Estimated by a model fitted to DFT

[ML-predicted HSE06] cubic diamond (C), Mg replacing a C atom beside Ca substituting for C (remark: shallow levels aren't counted): ε(+1/0) − E_V = 1.24 eV
[ML-estimated HSE06] θ-Al2O3 (C2/m), complex of hafnium substituting for aluminum and interstitial carbon (remark: shallow levels aren't counted): energy of the +1/0 transition above the valence band top = 3.77 eV
[estimated HSE06] baddeleyite-type HfO2, P_O-V_O pair (remark: shallow levels aren't counted): +1/0 level relative to the VBM = 4.34 eV
[ML-HSE] Si, vanadium interstitial adjacent to a potassium interstitial (remark: shallow levels aren't counted): (2+/+) defect level above the top of the valence band = 0.6 eV